Calculated results with some random noise added

Formula & Symmetry & System & Theory & Remark & Result \\
\hline
silicon & - & 1NN complex of Au on the Si sublattice with one Ge atom in place of a host Si atom & approximate HSE06 & - & transition level above valence band (+1/0) 0.68 eV \\
C & Fd-3m & first-neighbour pair formed by O occupying one C site and Ge occupying one C site & approximate HSE06 & - & thermodynamic +2/+1 level above the valence band 0.03 eV \\
monoclinic HfO2 & - & nearest-neighbor pair of substitutional La on the Hf sublattice and La replacing a Hf atom & approximate HSE06 & the host may rearrange around La_Hf–La_Hf(+1); a lower state of La_Hf–La_Hf(+1) may be missing; the host may rearrange around La_Hf–La_Hf(0) & transition level above valence band (+1/0) 0.34 eV \\
β-Ga2O3 & - & In-on-Ga substitution and C on the O sublattice on neighbouring sites & approximate HSE06 & - & position of the 0/-1 level above the VBM 3.5 eV \\
Hf0.5Zr0.5O2 in hafnia's polar orthorhombic form, with Hf and Zr in alternate (001) planes & - & N on O's site next to Ta on Hf's site & approximate HSE06 & - & ε(+2/0) − E_V 1.3 eV \\
wurtzite AlN & - & Mg-on-Al substitution and one H atom in an interstitial position on neighbouring sites & approximate HSE06 & - & 0/-2 charge-state transition energy above the VBM 3.65 eV \\
alpha-Al2O3 & - & complex of Ga at an Al site and a vacancy on the Al site & approximate HSE06 & Ga_Al–v_Al(+2) can rearrange into a lower defect; Ga_Al–v_Al(+1) can rearrange into a lower defect; Ga_Al–v_Al can rearrange into a lower defect & +2/+1 thermodynamic level (from VBM) 0.76 eV \\
c-BAs & - & interstitial H immediately neighbouring the B vacancy & approximate HSE06 & at or just beyond a band edge in HSE06 & +1/0 thermodynamic level (from VBM) 0.23 eV \\
beta-Si3N4 & P63/m & 1NN complex of C on the Si sublattice with one Hf atom in place of a host Si atom & approximate HSE06 & some electrons of C_Si–Hf_Si(-4) may be the host's own; C_Si–Hf_Si(-4) may not be converged & (-3/-4) level measured from the valence band maximum 5.21 eV \\
4H-SiC & P63mc & nearest-neighbor pair of S substituting for C and a P_C substitution & approximate HSE06 & at or just beyond a band edge in HSE06 & 0/-1 level, VBM-referenced 3.03 eV \\
zinc-blende ZnS & - & nearest-neighbor pair of a V_Zn vacancy and Na substituting for Zn & approximate HSE06 & Na_Zn–v_Zn can rearrange into a lower defect & transition level for -1/-3 relative to the VBM 1.77 eV \\
hafnon, HfSiO4 & - & P occupying one Si site as a nearest neighbour of the F_O substitutional defect & approximate HSE06 & - & transition level above valence band (+2/0) 3.67 eV \\
rock-salt MgO & - & Na on Mg's site next to a vacancy of Mg & approximate HSE06 & - & +1/0 level relative to the VBM 0.42 eV \\
zinc-blende GaAs & - & nearest-neighbor pair of substitutional zinc on the gallium sublattice and a Cu_Ga substitution & approximate HSE06 & - & ε(-1/-2) − E_V 0.49 eV \\
α-quartz SiO2 & P3221 & vacant O site paired with the As_Si substitutional defect at nearest-neighbour distance & approximate HSE06 & at or just beyond a band edge in HSE06 & transition level above valence band (-1/-2) 7.8 eV \\
cubic BN & - & interstitial H atom as a nearest neighbour of an interstitial H atom & approximate HSE06 & - & thermodynamic charge transition level (+2/0) from the valence band 1.96 eV \\